These calculated values have been blurred a little, so none is exact

approximate HSE06 gives the Ga monovacancy and C occupying one As site on neighbouring sites in zinc-blende GaAs (space group F-43m) (remark: C_As–v_Ga(0) can rearrange into a lower defect; the host may rearrange around C_As–v_Ga(0); C_As–v_Ga can rearrange into a lower defect) a transition level below conduction band (0/-1) of 0.73 eV.
approximate HSE06 predicts that the Sb-on-Ge substitution as a nearest neighbour of a vacant O site in rutile GeO2 has an energy released by the reaction Sb_Ge(+1) + v_O(+2) → Sb_Ge–v_O(+3) of -1.19 eV.
approximate HSE06 gives a Nb_Hf substitution paired with a H atom at an interstitial site in monoclinic HfO2 a transition level above valence band (0/-1) of 4.43 eV.
approximate HSE06 predicts that F at a site normally held by O in the first coordination shell of a vacancy on the O sublattice in bixbyite Y2O3 has a E(+2/+1) − E_VBM of 4.78 eV.
approximate r2SCAN gives substitutional P on the Si sublattice diffusing with a Si vacancy in NiSi2 (fluorite-type) a migration enthalpy (in all three dimensions) of 1.1 eV.
approximate HSE06 gives Be on B's site next to interstitial H in cubic BN a 0/-2 thermodynamic level (from VBM) of 5.63 eV.
approximate HSE06 predicts that a single Pt atom replacing Si next to S at a site normally held by Si in silicon has a neutral-state association energy of 1.04 eV.
approximate HSE06 predicts that the Zn_Ga-H_i complex in crystalline InGaZnO4, with Ga and Zn ordered in rows has a position of the +1/0 level above the VBM of -0.23 eV.